| Compound | Symmetry | Case | Method | RPBE E$_{ad}$(CO) [eV] |
|---|---|---|---|---|
| Au | Fm-3m | (111) surface | ML-RPBE | -0.07 |